Estimated by a model fitted to DFT

molybdenum disilicide (001) grown on yttrium oxyorthogermanate (110) by estimated r2SCAN+rVV10 (remark: this method failed a lab check: work of separation) -> work of separation W_sep 1.72 J/m²